Estimates from a network trained on simulations for real and hypothetical materials (not first-principles results):

[ML-r2SCAN] Rb2CuF5 in P4/mmm: electron mass (along c) = 1.2 m_e
[ML-r2SCAN+rVV10] GaI in Cmcm, orthorhombic: electron mass (along c) = 0.27 m_e
[ML-r2SCAN] Cs2RbHg2F7 in I4/mmm, tetragonal: electron mass (along c) = 0.7 m_e
[ML-r2SCAN+rVV10] KBiHgBr6 in P312, trigonal: electron mass (along c) = 1.2 m_e